Machine-learning estimates, not calculations

tetragonal SrTiO$_{3}$, defect pair of Ti-site Na and Co at an interstitial site by ML-estimated HSE06 => binding energy E$_{b}$ (> 0 is attractive) for $\mathrm{Na_{Ti}}$[-] + $\mathrm{Co_{i}}$[3+] ⇌ ($\mathrm{Na_{Ti}}$–$\mathrm{Co_{i}}$)[2+] 0.59 eV
wurtzite GaN [P63mc], P on N's site next to Y on Ga's site by surrogate HSE06 => binding energy E$_{b}$ (> 0 is attractive) for $\mathrm{P_{N}}$[+] + $\mathrm{Y_{Ga}}$[0] + 3 h⁺ ⇌ ($\mathrm{P_{N}}$–$\mathrm{Y_{Ga}}$)[4+] 0.2 eV
4H-SiC, defect pair of Si-site P and a Si vacancy defect by surrogate HSE06 => binding energy E$_{b}$ (> 0 is attractive) for $\mathrm{P_{Si}}$[+] + $\mathrm{Vac_{Si}}$[-] ⇌ ($\mathrm{P_{Si}}$–$\mathrm{Vac_{Si}}$)[0] 0.66 eV
wurtzite BeO [P6$_{3}$mc], defect pair of Be-site Y and H at an interstitial site by surrogate HSE06 => binding energy E$_{b}$ (> 0 is attractive) for $\mathrm{Y_{Be}}$[+] + $\mathrm{H_{i}}$[-] ⇌ ($\mathrm{Y_{Be}}$–$\mathrm{H_{i}}$)[0] 1.65 eV
beta-Si$_{3}$N$_{4}$ [P6$_{3}$/m], defect pair of Si-site B and Si-site Zr by ML-HSE06 => binding energy E$_{b}$ (> 0 is attractive) for Fermi energy at the conduction band edge -0.56 eV
diamond-cubic Ge [Fd-3m], Mn on Ge's site next to vanadium (V, which isn't a vacancy) on Ge's site by ML-predicted HSE06 => binding energy E$_{b}$ (> 0 is attractive) for neutral pair from neutral constituents 1.08 eV
cuprite Cu$_{2}$O, defect pair of Cu-site B and Cu-site Na by ML-estimated HSE06 => binding energy E$_{b}$ (> 0 is attractive) for Fermi energy at mid-gap 0.37 eV
monoclinic ZrO$_{2}$, defect pair of Zr-site Ta and Zr-site Ta by ML-estimated HSE06 => binding energy E$_{b}$ (> 0 is attractive) for Fermi energy at the conduction band edge 0.18 eV
romarchite (SnO), defect pair of Sn-site B and a Sn vacancy defect by ML-predicted HSE06 => binding energy E$_{b}$ (> 0 is attractive) for Fermi energy at mid-gap 1.05 eV
monoclinic HfO2 [P21/c], interstitial Cu next to interstitial Mn by surrogate HSE06 => binding energy E$_{b}$ (> 0 is attractive) for $\mathrm{Cu_{i}}$[2+] + $\mathrm{Mn_{i}}$[4+] ⇌ ($\mathrm{Cu_{i}}$–$\mathrm{Mn_{i}}$)[6+] -1.25 eV
zinc-blende BN, defect pair of N-site C and N-site I by ML-estimated HSE06 => binding energy E$_{b}$ (> 0 is attractive) for neutral pair from neutral constituents 4.84 eV
beta-Ga$_{2}$O$_{3}$ [C2/m], defect pair of Ga-site In and Cl at an interstitial site by ML-estimated HSE06 => binding energy E$_{b}$ (> 0 is attractive) for $\mathrm{In_{Ga}}$[0] + $\mathrm{Cl_{i}}$[0] ⇌ ($\mathrm{In_{Ga}}$–$\mathrm{Cl_{i}}$)[0] 0.13 eV
cubic CdTe, defect pair of Cd-site Ge and Cd-site Zn by ML-HSE06 => binding energy E$_{b}$ (> 0 is attractive) for Fermi energy at the valence band edge 0.08 eV
2H-WS2 [P63/mmc], Ba on W's site next to interstitial vanadium (V, which isn't a vacancy) by estimated HSE06 => binding energy E$_{b}$ (> 0 is attractive) for $\mathrm{Ba_{W}}$[-] + $\mathrm{vanadium_{i}}$[2+] ⇌ ($\mathrm{Ba_{W}}$–$\mathrm{vanadium_{i}}$)[+] 1.52 eV
diamond cubic Si, defect pair of a substitutional Be atom and a substitutional Ga atom by estimated HSE06 => binding energy E$_{b}$ (> 0 is attractive) for neutral pair from neutral constituents 0.3 eV
c-In$_{2}$O$_{3}$, defect pair of In-site B and Ni at an interstitial site by ML-estimated HSE06 => binding energy E$_{b}$ (> 0 is attractive) for neutral pair from neutral constituents 1 eV
alpha-quartz SiO2 [P3221], vacancy of O next to interstitial Cu by ML-HSE06 => binding energy E$_{b}$ (> 0 is attractive) for $\mathrm{Vac_{O}}$[0] + $\mathrm{Cu_{i}}$[+] ⇌ ($\mathrm{Vac_{O}}$–$\mathrm{Cu_{i}}$)[+] 0.85 eV
sinoite (Si$_{2}$N$_{2}$O), defect pair of a N vacancy defect and Ni at an interstitial site by ML-estimated HSE06 => binding energy E$_{b}$ (> 0 is attractive) for neutral pair from neutral constituents 2.21 eV
HfZrO4 [Pc], Al on Zr's site next to As on O's site, an ordered alloy by ML-HSE06 => binding energy E$_{b}$ (> 0 is attractive) for Fermi energy at mid-gap 0.78 eV
alpha-Al2O3 [R-3c], Ag on Al's site next to Y on Al's site by estimated HSE06 => binding energy E$_{b}$ (> 0 is attractive) for $\mathrm{Ag_{Al}}$[+] + $\mathrm{Y_{Al}}$[0] ⇌ ($\mathrm{Ag_{Al}}$–$\mathrm{Y_{Al}}$)[+] 0.49 eV
wurtzite AlN [P63mc], As on N's site next to C on Al's site by estimated HSE06 => binding energy E$_{b}$ (> 0 is attractive) for $\mathrm{As_{N}}$[0] + $\mathrm{C_{Al}}$[2-] ⇌ ($\mathrm{As_{N}}$–$\mathrm{C_{Al}}$)[2-] 2.49 eV
cubic Y$_{2}$O$_{3}$ [Ia$\bar{3}$], defect pair of Y-site Ca and Y-site Cd by surrogate HSE06 => binding energy E$_{b}$ (> 0 is attractive) for $\mathrm{Ca_{Y}}$[-] + $\mathrm{Cd_{Y}}$[+] ⇌ ($\mathrm{Ca_{Y}}$–$\mathrm{Cd_{Y}}$)[0] 0.67 eV
ceria (CeO$_{2}$) [Fm$\bar{3}$m], defect pair of O-site C and an O vacancy defect by ML-predicted HSE06 => binding energy E$_{b}$ (> 0 is attractive) for $\mathrm{C_{O}}$[2-] + $\mathrm{Vac_{O}}$[2+] ⇌ ($\mathrm{C_{O}}$–$\mathrm{Vac_{O}}$)[0] 1.28 eV
cubic GaAs, defect pair of As-site N and Ga-site Y by ML-estimated HSE06 => binding energy E$_{b}$ (> 0 is attractive) for neutral pair from neutral constituents 0.69 eV